trigonal Te(10-10)/rhombohedral BaSiF6(10-10) interface by ML-r2SCAN+rVV10 (remark: this method failed a lab check) → work of separation 0.2 J/m²
RbClO4 (P-3m1) by ML-r2SCAN+rVV10 → formation energy -0.8 eV/atom